Surrogate-model predictions

bixbyite In₂O₃ (Ia-3), diffusion of In-site Fe via In vacancies, net charge -4 by ML-predicted r²SCAN -> migration barrier 1.87 eV
zincblende GaAs (F-43m), diffusion of As-site P via As vacancies, triply negative by ML-estimated HSE06 -> migration barrier 2.71 eV
tetragonal SrTiO₃ (I4/mcm), Inᵢ migration, singly positive by estimated r²SCAN -> migration barrier 1 eV
rutile TiO₂ (P4₂/mnm), Geᵢ migration, net charge 0 by surrogate HSE06 -> migration barrier 0.88 eV